Properties predicted by machine learning for materials that may not exist (not simulated directly).

compound & functional & remark & n-SBH [eV] \\
\hline
ZrAs contact on AlGaN$_2$(0001) & ML-r2SCAN with HSE06 band edges & this method failed a lab check & 1.55 \\
LaPt$_2$ contact on CdS(0001) & ML-r2SCAN with HSE06 band edges & this method failed a lab check & -0.38 \\
Pd$_2$B contact on BAs(110) & ML-r2SCAN with HSE06 band edges & this method failed a lab check & 1.43 \\
TaRu contact on diamond(111) & ML-r2SCAN with HSE06 band edges & this method failed a lab check & 4.18 \\